Machine-learning estimates, not calculations

ML-predicted HSE06 predicts that beryllium on the silicon site neighboring aluminum on the silicon site (Be_{Si}–Al_{Si}) in α-quartz SiO2 (remark: shallow levels aren't counted) has an acceptor level (0/-) above E_v of 1.9 eV. estimated HSE06 gives an oxygen interstitial defect neighboring lithium on the carbon site (O_{i}–Li_{C}) in 3C-SiC (remark: shallow levels aren't counted) a donor level (+/0) above E_v of 1.16 eV. ML-HSE06 predicts that titanium on the hafnium site neighboring nickel on the hafnium site (Ti_{Hf}–Ni_{Hf}) in baddeleyite-type HfO2 (remark: shallow levels aren't counted) has a triple acceptor level (2-/3-) above E_v of 4.21 eV. ML-estimated HSE06 predicts that Mo on Ga's site next to interstitial Ni in beta-Ga2O3 (C2/m) (remark: shallow levels aren't counted) has a transition level (4+/3+) above E_v of 1.39 eV. ML-HSE06 gives tantalum on the indium site neighboring silicon on the indium site (Ta_{In}–Si_{In}) in CuAu-type In0.5Ga0.5As (an ordered alloy) (remark: shallow levels aren't counted) a double donor level (2+/+) above E_v of 0.35 eV. ML-HSE06 gives a zinc vacancy neighboring beryllium on the indium site (V_{Zn}–Be_{In}) in InGaZnO4 (indium gallium zinc oxide) (#10) (an ordered alloy) (remark: shallow levels aren't counted) a donor level (+/0) above E_v of 0.86 eV. ML-HSE06 predicts that sodium on the zinc site neighboring nitrogen on the sulfur site (Na_{Zn}–N_{S}) in cubic ZnS (remark: shallow levels aren't counted) has an acceptor level (0/-) above E_v of 0.6 eV. ML-estimated HSE06 gives a chromium interstitial defect neighboring a boron antisite on the nitrogen site (Cr_{i}–B_{N}) in h-BN (remark: shallow levels aren't counted) an acceptor level (0/-) above E_v of 4.59 eV. ML-estimated HSE06 predicts that a hydrogen interstitial defect neighboring potassium on the hafnium site (H_{i}–K_{Hf}) in hafnon (HfSiO4) (remark: shallow levels aren't counted) has a donor level (+/0) above E_v of 0.53 eV. ML-predicted HSE06 gives yttrium on the germanium site neighboring silicon on the germanium site (Y_{Ge}–Si_{Ge}) in α-quartz GeO2 (remark: shallow levels aren't counted) an acceptor level (0/-) above E_v of 1.95 eV. surrogate HSE06 predicts that iodine on the oxygen site neighboring cadmium on the scandium site (I_{O}–Cd_{Sc}) in C-type Sc2O3 (remark: shallow levels aren't counted) has a triple donor level (3+/2+) above E_v of 0.39 eV. ML-HSE06 predicts that As on In's site next to Ca on In's site in bixbyite In2O3 (Ia-3) (remark: shallow levels aren't counted) has a double donor level (2+/+) above E_v of 0.21 eV. estimated HSE06 gives a copper interstitial defect neighboring beryllium on the zirconium site (Cu_{i}–Be_{Zr}) in m-ZrO2 (remark: shallow levels aren't counted) a transition level (-/3-) above E_v of 5.07 eV. ML-estimated HSE06 gives tungsten on the aluminum site neighboring lithium on the aluminum site (W_{Al}–Li_{Al}) in alpha-Al2O3 (#167) (remark: shallow levels aren't counted) a donor level (+/0) above E_v of 3.41 eV. ML-estimated HSE06 predicts that tin on the indium site neighboring gallium on the phosphorus site (Sn_{In}–Ga_{P}) in ZB InP (remark: shallow levels aren't counted) has an acceptor level (0/-) above E_v of 0.81 eV. ML-HSE06 predicts that a beryllium interstitial defect neighboring fluorine on the oxygen site (Be_{i}–F_{O}) in wurtzite ZnO (#186) (remark: shallow levels aren't counted) has a transition level (3+/+) above E_v of 2.22 eV. ML-estimated HSE06 gives interstitial N next to interstitial Ni in wurtzite AlN (P63mc) (remark: shallow levels aren't counted) a double donor level (2+/+) above E_v of 1.01 eV. ML-predicted HSE06 predicts that a vanadium interstitial defect neighboring sodium on the magnesium site in rock salt MgO (remark: shallow levels aren't counted) has a donor level (+/0) above E_v of 4.43 eV. ML-predicted HSE06 predicts that a hydrogen interstitial defect neighboring magnesium on the hafnium site (H_{i}–Mg_{Hf}) in ordered Hf0.5Zr0.5O2 (#7) (an ordered alloy) (remark: shallow levels aren't counted) has a transition level (-/3-) above E_v of 4.45 eV. ML-estimated HSE06 gives Na on Ga's site next to a vacancy of Ga in wurtzite GaN (P63mc) (remark: shallow levels aren't counted) an acceptor level (0/-) above E_v of 1.35 eV. estimated HSE06 gives tantalum on the molybdenum site neighboring gallium on the molybdenum site (Ta_{Mo}–Ga_{Mo}) in molybdenite (MoS2) (#194) (remark: shallow levels aren't counted) a triple acceptor level (2-/3-) above E_v of 0.97 eV. estimated HSE06 gives Be on Si's site next to Li on Si's site in Si2N2O (Cmc21) (remark: shallow levels aren't counted) a donor level (+/0) above E_v of 0.53 eV. surrogate HSE06 predicts that Ta on Cd's site next to W on Cd's site in zinc-blende CdTe (F-43m) (remark: shallow levels aren't counted) has a double donor level (2+/+) above E_v of 0.69 eV. estimated HSE06 gives Hf on Y's site next to S on O's site in cubic Y2O3 (Ia-3) (remark: shallow levels aren't counted) a donor level (+/0) above E_v of 4.92 eV. surrogate HSE06 predicts that C on Ca's site next to Nb on Ca's site in CaF2 (Fm-3m) (remark: shallow levels aren't counted) has a transition level (3+/+) above E_v of 4.6 eV. estimated HSE06 predicts that a carbon interstitial defect neighboring niobium on the gallium site (C_{i}–Nb_{Ga}) in zinc blende GaAs (#216) (remark: shallow levels aren't counted) has a donor level (+/0) above E_v of 0.61 eV. surrogate HSE06 predicts that a chlorine interstitial defect neighboring gallium on the aluminum site (Cl_{i}–Ga_{Al}) in cubic AlAs (remark: shallow levels aren't counted) has a transition level (+/-) above E_v of 1.23 eV. ML-HSE06 gives a nitrogen interstitial defect neighboring tin on the copper site (N_{i}–Sn_{Cu}) in cuprite (Cu2O) (remark: shallow levels aren't counted) a donor level (+/0) above E_v of 0.32 eV. estimated HSE06 gives Li on C's site next to Pd on C's site in C (Fd-3m) (remark: shallow levels aren't counted) a double donor level (2+/+) above E_v of 0.04 eV. ML-HSE06 gives hafnium on the beryllium site neighboring iron on the beryllium site (Hf_{Be}–Fe_{Be}) in wurtzite BeO (remark: shallow levels aren't counted) a double acceptor level (-/2-) above E_v of 8.22 eV. ML-HSE06 predicts that a chromium interstitial defect neighboring a vacancy (Cr_{i}–V_{Ge}) in diamond-cubic Ge (remark: shallow levels aren't counted) has an acceptor level (0/-) above E_v of 0.18 eV. ML-predicted HSE06 gives Mg on W's site next to interstitial H in 2H-WSe2 (P63/mmc) (remark: shallow levels aren't counted) a donor level (+/0) above E_v of 0.03 eV.